Ba₆CaSb₂As₅ [Immm, no. 71]
functional: ML-r2SCAN+rVV10
interband ε2 (2 eV): 7

Ag₅SeF₂ [Cm, no. 8]
functional: ML-r2SCAN meta-GGA
interband ε2 (2 eV): 7

TiIr₂Al₆ [R-3m, no. 166]
functional: ML-r2SCAN meta-GGA
interband ε2 (2 eV): 18

Np₅PtRu₆ [Immm, no. 71]
functional: ML-r2SCAN meta-GGA
interband ε2 (2 eV): 29